Estimates from a network trained on simulations for known or invented materials.

formula	symmetry	method	plasma frequency [eV]
BaRuAl3	P3	ML-r2SCAN	2.69